Machine-learning estimates for materials that may not exist (not first-principles results)

We ran ML-DFT-r2SCAN on Ni4AlSe8 (F-43m) and found that its plasma energy ħω_p is 2.18 eV.
When orthorhombic Zr4Mn3Ir (Pmmm, No. 47) is calculated with ML-DFT-r2SCAN, the plasma energy ħω_p is 3.79 eV.
We ran ML-r2SCAN+rVV10 on tetragonal Ba2Ca2GeSbN (I4mm, No. 107) and found that its plasma energy ħω_p is 0.79 eV.
We ran ML-DFT-r2SCAN on LaIn8Pd6Au3 (Cmc21) and found that its plasma energy ħω_p is 3.64 eV.
We ran ML-DFT-r2SCAN on tetragonal Sr16Ge8Pd3Rh21 (P4/mnc, No. 128) and found that its plasma energy ħω_p is 2.10 eV.
We ran ML-DFT-r2SCAN on orthorhombic Y3Ni2Si2 (Immm, No. 71) and found that its plasma energy ħω_p is 2.76 eV.
We ran ML-DFT-r2SCAN on monoclinic AlAg4Sn4 (C2/m, No. 12) and found that its plasma energy ħω_p is 6.11 eV.
When tetragonal Sr2Ca2GaSb6Pt8Rh (P-4m2, No. 115) is calculated with ML-DFT-r2SCAN, the plasma energy ħω_p is 3.86 eV.
When trigonal CaSnAu2Zn2 (P-3m1, No. 164) is calculated with ML-DFT-r2SCAN, the plasma energy ħω_p is 5.95 eV.
We ran ML-DFT-r2SCAN on hexagonal Ba2NiSi3 (P-62m, No. 189) and found that its plasma energy ħω_p is 2.74 eV.
We ran ML-DFT-r2SCAN on tetragonal CeNiGe3 (I4mm, No. 107) and found that its plasma energy ħω_p is 3.22 eV.
When Ni2BeZn (P4/mmm) is calculated with ML-DFT-r2SCAN, the plasma energy ħω_p is 5.81 eV.